Surrogate-model predictions

According to ML-estimated HSE06, Cd on Zr's site next to Li on Zr's site in HfZrO4 [Pc] (an ordered alloy) has a Fermi-level-dependent binding energy at the host's own trapped hole's level of 0.99 eV.

According to ML-estimated HSE06, the nearest-neighbour pair of the Na interstitial and an empty Si lattice site in α-quartz SiO2 [P3221] has a pair binding energy for a Fermi level at the conduction band's bottom of 3.38 eV.

According to ML-estimated HSE06, the nearest-neighbour configuration of an extra F atom between lattice sites and Be at an interstitial site in diamond cubic Si [Fd-3m] has a complex binding energy, Be_i(0) + F_i(-1) → Be_i–F_i(-1) of 0.75 eV.

According to ML-predicted HSE06, Mg at a site normally held by Si next to Zn occupying one Si site in β-Si3N4 has a stabilization energy of the pair in Mg_Si(-1) + Zn_Si(0) → Mg_Si–Zn_Si(-1) of 0.72 eV.